Surrogate-model predictions

| Crystal | Method | Remark | Work of separation [J m⁻²] |
|---|---|---|---|
| Pt2Si(101)/Ni3Si(110) junction | ML-r2SCAN+rVV10 | - | 4.2 |
| TmIn3(110)/Ru2B3(10-11) junction | ML-r2SCAN+rVV10 | - | 2.9 |
| Sn(110)/Hf(0001) junction | ML-r2SCAN+rVV10 | - | 2.9 |
| P42/mnm MgH2(101) on Pnma BeAl2O4(100) | ML-r2SCAN+rVV10 | - | 1.9 |
| rhombohedral InSe(0001)/PbClF(001) junction | ML-r2SCAN+rVV10 | - | 0.2 |
| Pbca PdSe2(001) on C2/m Al2O3(100) | ML-r2SCAN+rVV10 | - | 0.4 |
| TmMg(110)/BaMg2Bi2(0001) junction | ML-r2SCAN+rVV10 | this method failed a lab check: work of separation | 1.3 |
| R-3c Al2O3(0001) on R-3m RbHoS2(0001) | ML-r2SCAN+rVV10 | - | 0.5 |